ZrMo2/Si(110) Schottky contact, with segregated C / ML-r2SCAN with HSE06 band edges (remark: this method failed a lab check) / n-type Schottky barrier height 0.40 eV
NbZn3/diamond(111) Schottky contact / ML-r2SCAN with HSE06 band edges (remark: this method failed a lab check) / n-type Schottky barrier height 4.14 eV
V2H/Ga2AsSb(001) Schottky contact / ML-r2SCAN with HSE06 band edges (remark: this method failed a lab check) / n-type Schottky barrier height 0.12 eV
NbCr2 on AlP(001) / ML-r2SCAN with HSE06 band edges (remark: this method failed a lab check) / n-type Schottky barrier height 0.62 eV
V2Ga5/Ga2AsSb(110) Schottky contact / ML-r2SCAN with HSE06 band edges (remark: this method failed a lab check) / n-type Schottky barrier height 0.18 eV
Y2C on AlN(000-1) / ML-r2SCAN with HSE06 band edges (remark: this method failed a lab check) / n-type Schottky barrier height 1.82 eV
ScAu/β-Ga2O3(001) Schottky contact / ML-r2SCAN with HSE06 band edges (remark: this method failed a lab check) / n-type Schottky barrier height -0.12 eV
ScB12/Ge(110) Schottky contact / ML-r2SCAN with HSE06 band edges (remark: this method failed a lab check) / n-type Schottky barrier height 0.44 eV